Learned estimates of DFT results for possibly hypothetical materials (not simulated directly).

When calcium silver gallium chloride (CaAg2GaCl8) (#2) is calculated with ML-DFT (r2SCAN), the longitudinal sound speed is 2.90 km/s.